Estimated by a model fitted to DFT

formula & theory & remark & W$_{sep}$ [J/m²] \\
\hline
scandium antimonide (100) on top of zinc fluoride (100) & ML-estimated r²SCAN+rVV10 & this method failed a lab check: work of separation & 0.89 \\
Cu$_{3}$Au (111) on top of CuAu (110) & ML-estimated r²SCAN+rVV10 & - & 2.85 \\